Learned estimates of DFT results for materials that may not exist:

At the ML-r2SCAN+rVV10 level, the CdCl2 bilayer (remark: this method failed a lab check) shows an interfacial work of separation of 0.181 J/m².

At the ML-r2SCAN+rVV10 level, amorphous Sb55Se15As30 (remark: a learned potential made the glass) shows an energy of formation ΔE_f of 0.06 eV/atom.

At the ML-r2SCAN+rVV10 level, the (102) surface of Cd1 Ge1 La2 N4 (#121) shows an E_vac − E_VBM of 3.58 eV.

According to ML-r²SCAN, Ag2 Co3 Cu1 (#123) has a shear modulus of 50 GPa.